ML-r²SCAN+rVV10 predicts that ZnBeTe2 (P-4m2) has a G-modulus of 32.1 GPa. ML-r2SCAN gives hexagonal Lu₅Ca₃ (P6₃/mcm) a G-modulus of 20.5 GPa. ML-r2SCAN gives hexagonal Sr₂HfVC₂N₂ (P6₃/mmc) a G-modulus of 102 GPa. ML-r2SCAN predicts that Ba3Pt8In (Pmmn) has a G-modulus of 39.1 GPa.